Machine-learning estimates for possibly hypothetical materials

compound	functional	remark	hole barrier from the first layer into the second [eV]
junction between Sn and Ge₀.₂₈₁₂₅Si₀.₇₁₈₇₅, pseudomorphic on GaAs(001)	ML-HSE06 + SOC	this method failed a lab check	0.61
junction between Al₀.₅In₀.₅Sb and In₀.₁₈₇₅Al₀.₆₈₇₅Ga₀.₁₂₅Sb, pseudomorphic on InAs(110)	ML-HSE06 + SOC	this method failed a lab check	0.17
junction between In₀.₄₃₇₅Ga₀.₅₆₂₅P₀.₃₁₂₅Sb₀.₆₈₇₅ and Al₀.₂₅Ga₀.₇₅As₀.₁₈₇₅Sb₀.₈₁₂₅, pseudomorphic on GaAs(110)	ML-HSE06 + SOC	this method failed a lab check	0.07
junction between Ge₀.₁₈₇₅Si₀.₈₁₂₅ and Ga₀.₈₇₅In₀.₁₂₅As, pseudomorphic on Si₀.₅Ge₀.₅(001)	ML-HSE06 + SOC	this method failed a lab check	-0.23
junction between GaSb₀.₁₈₇₅As₀.₈₁₂₅ and Ga₀.₆₂₅In₀.₃₇₅P, pseudomorphic on InP(001)	ML-HSE06 + SOC	this method failed a lab check	0.46
junction between Cd₀.₆₂₅Zn₀.₃₇₅Se and Al₀.₈₇₅In₀.₁₂₅As, pseudomorphic on InAs(001)	ML-HSE06 + SOC	this method failed a lab check	-0.59
Si/Si0.46875Ge0.53125 on GaAs(110)	ML-HSE06 + SOC	this method failed a lab check	-0.28
junction between Ge₀.₄₃₇₅Si₀.₅₆₂₅ and Ge₀.₂₈₁₂₅Si₀.₇₁₈₇₅, pseudomorphic on Si₀.₅Ge₀.₅(110)	ML-HSE06 + SOC	this method failed a lab check	0.10